A fitted model's guesses (not first-principles results)

- ScAg on AlGaN2(10-10): ML-r2SCAN with HSE06 band edges (remark: this method failed a lab check) Schottky barrier to the conduction band 1.42 eV
- PdCu/diamond(110) Schottky contact: ML-r2SCAN with HSE06 band edges (remark: this method failed a lab check) Schottky barrier to the conduction band 4.00 eV